ML-r2SCAN+rVV10 shifted to the HSE06 gap predicts that Sr₂H₄IBr (I4/mmm) has a refractive index n (λ → ∞) of 1.9.

ML-r2SCAN shifted to the HSE06 gap predicts that Ga₃Fe₅O₁₂ (P2₁) has a refractive index n (λ → ∞) of 2.1.

ML-r2SCAN+rVV10 shifted to the HSE06 gap gives Sr₃HfO₅ (P4/mbm) a refractive index n (λ → ∞) of 1.9.

ML-r2SCAN+rVV10 shifted to the HSE06 gap predicts that MgCO3·5H2O (P1) has a refractive index n (λ → ∞) of 1.50.